compound; space group; system; functional; formation enthalpy [eV]
Cs₁₅Al₅Te₉S₆; P312, No. 149; neutral cesium vacancy defect (Vac(Cs)), at the Cs-rich extreme; ML-r2SCAN+rVV10; 2.75
CdGe₅Te₆; P3m1, No. 156; neutral germanium vacancy defect (Vac(Ge)), at the Ge-rich extreme; ML-r²SCAN; 0.00
BaLa₃Y₂Bi₅Sb₃; P1, No. 1; neutral lanthanum vacancy defect (Vac(La)), at the La-rich extreme; ML-r2SCAN+rVV10; 5.19
Sr2As2O7; C2/m; neutral O vacancy, O-rich; ML-r2SCAN+U; 2.28
ZrNiSe; P-62m; neutral Ni vacancy, Ni-rich; ML-r²SCAN; 0.18
Rb₂CaThS₄; P2/m, No. 10; neutral thorium vacancy defect (Vac(Th)), at the Th-rich extreme; ML-r2SCAN+rVV10; 10.73
Pb₄LaAgSe₆; I4₁/amd, No. 141; neutral silver vacancy defect (Vac(Ag)), at the Ag-rich extreme; ML-r2SCAN+rVV10; 0.40
ScTaN; P4/nmm, No. 129; neutral nitrogen vacancy defect (Vac(N)), at the N-rich extreme; ML-r²SCAN; 4.25
Ba₄ZnCu₃; Pmm2, No. 25; neutral zinc vacancy defect (Vac(Zn)), at the Zn-rich extreme; ML-r²SCAN; 0.40
Si4Te5Se3; P21/c; neutral Te vacancy, Te-rich; ML-r²SCAN; 1.24
MnBO₃; C2/c, No. 15; neutral boron vacancy defect (Vac(B)), at the B-rich extreme; ML-r2SCAN+U; 8.40
palladium silicide; I4/mmm, No. 139; neutral silicon vacancy defect (Vac(Si)), at the Si-rich extreme; ML-r²SCAN; 1.58
SiNb2C2; R-3m; neutral C vacancy, C-rich; ML-LDA; -0.01
Mg2BeCo4NiS10; P-1; neutral Mg vacancy, Mg-rich; ML-r²SCAN; 3.81
CaFe3Hf4O12; Im-3; neutral O vacancy, O-rich; ML-r2SCAN+U; 6.44
CaLaYZn₄Ge₄; R3m, No. 160; neutral calcium vacancy defect (Vac(Ca)), at the Ca-rich extreme; ML-r²SCAN; 2.64